Machine-learning estimates, not calculations

[surrogate r2SCAN+rVV10] P4/nmm Ta₂Se(001)/Pm3̄m FeCo(110) interface: work of separation = 1.31 J/m²